Machine-learning estimates, not calculations

1. δ-UO3(110) grown on cubic Rb2O(111): ML-r2SCAN+rVV10 work of separation 0.77 J m⁻²
2. P4/nmm SnO(001) on P42/mnm MgH2(100): ML-r2SCAN+rVV10 work of separation 0.16 J m⁻²